Crystal; Space group; Case; Functional; Monoisotopic lattice thermal conductivity [W/mK]
AuCaO2; No. 12; at 300 K; ML-r2SCAN meta-GGA; 9
Na2GaAlO4; I-4; at 300 K; ML-r2SCAN meta-GGA; 8
Ga2TiVO6; R3; at 300 K; ML-r2SCAN+U; 8
SnMn3K16F24; No. 167; at 300 K; ML-r2SCAN+U+rVV10; 1.0